ML estimates for possibly hypothetical materials.

crystal & theory & remark & electron Schottky barrier [eV] \\
\hline
Sn on SiGe(110) & ML-r2SCAN with HSE06 band edges & this method failed a lab check & 0.78 \\
AlN(10-10) with a WB overlayer & ML-r2SCAN with HSE06 band edges & this method failed a lab check & 2.67 \\
CdS(10-10) with a TaPd3 overlayer & ML-r2SCAN with HSE06 band edges & this method failed a lab check & 0.27 \\
Si(001) with a HfZn2 overlayer & ML-r2SCAN with HSE06 band edges & this method failed a lab check & 0.28 \\
ZnO(0001) with a VNi3 overlayer & ML-r2SCAN with HSE06 band edges & this method failed a lab check & -0.72 \\
ZrB12 on GaP(110) & ML-r2SCAN with HSE06 band edges & this method failed a lab check & 0.93 \\
Si(111) with a ZrRu2 overlayer & ML-r2SCAN with HSE06 band edges & this method failed a lab check & 0.42 \\
c-BN(001) with a Pd3Pb overlayer & ML-r2SCAN with HSE06 band edges & this method failed a lab check & 3.51 \\